Machine-learning estimates, not calculations

* Ta₂B(211)/LaSe(100): estimated r²SCAN+rVV10 work of separation 2.2 J/m²
* Li₂O(110) (antifluorite type) covered by Hf(0001): estimated r²SCAN+rVV10 (remark: this method failed a lab check: a work of adhesion's change between two substrates) work of separation 1.63 J/m²
* NbRh₃(100)/CaTiO₃(010): estimated r²SCAN+rVV10 (remark: this method failed a lab check: work of separation) work of separation 2.58 J/m²
* Rh(111)/BaWO₄(101): estimated r²SCAN+rVV10 (remark: this method failed a lab check: work of separation) work of separation 0.74 J/m²
* Pm-3n Nb3Au(100) on Pm-3m K3OI(110): estimated r²SCAN+rVV10 (remark: this method failed a lab check: work of separation) work of separation 0.52 J/m²
* BiTi₈O₇(010)/RbLaS₂(0001): estimated r²SCAN+rVV10 (remark: this method failed a lab check: work of separation) work of separation 0.47 J/m²
* ScNbO₄(110)/AgBr(100): estimated r²SCAN+rVV10 work of separation 0.42 J/m²
* Pm-3m MgPd(100) on Im-3m Fe(100): estimated r²SCAN+rVV10 work of separation 2.55 J/m²
* cubic TaN(100)/W₂B(001): estimated r²SCAN+rVV10 work of separation 4.17 J/m²
* Cu₃Sn(100)/AcH₂(111): estimated r²SCAN+rVV10 work of separation 1.61 J/m²
* P42/nmc ZrO2(101) on R-3m BaNiF6(11-20): estimated r²SCAN+rVV10 work of separation 0.76 J/m²
* InTe(111)/NiSi(111): estimated r²SCAN+rVV10 work of separation 1.71 J/m²
* TaIrTe₄(001)/Cs₂PbCl₆(111): estimated r²SCAN+rVV10 (remark: this method failed a lab check: work of separation) work of separation 0.26 J/m²
* Tm(101̄1)/trigonal La₂O₃(0001): estimated r²SCAN+rVV10 (remark: this method failed a lab check: work of separation) work of separation 1.83 J/m²
* Pm-3n V3Sb(111) on Fm-3m Li2S(111): estimated r²SCAN+rVV10 (remark: this method failed a lab check: work of separation) work of separation 1.63 J/m²
* ZrH₂(101)/Ti₅Te₄(100): estimated r²SCAN+rVV10 work of separation 0.59 J/m²
* Ho(0001)/Pd₂Si(0001): estimated r²SCAN+rVV10 work of separation 3.8 J/m²
* rhombohedral LaAlO₃(101̄4)/NdRhO₃(100): estimated r²SCAN+rVV10 work of separation 3.54 J/m²
* MoGe₂(001)/AlInN₂(110) [wurtzite (10-10)]: estimated r²SCAN+rVV10 (remark: this method failed a lab check: work of separation) work of separation 2.09 J/m²
* tetragonal GeO₂(110)/Ge₃N₄(101̄0): estimated r²SCAN+rVV10 work of separation 1.16 J/m²
* HfW₂(100)/Pt₂Si(112): estimated r²SCAN+rVV10 work of separation 4.76 J/m²
* Ta₃B₂(111)/Sr₂Sn(001): estimated r²SCAN+rVV10 (remark: this method failed a lab check: work of separation) work of separation 1.81 J/m²
* P4mm BaTiO3(100) on F-43m GaSb(100): estimated r²SCAN+rVV10 work of separation 0.86 J/m²
* Zr₃O(101̄1)/SrMg(100): estimated r²SCAN+rVV10 work of separation 2 J/m²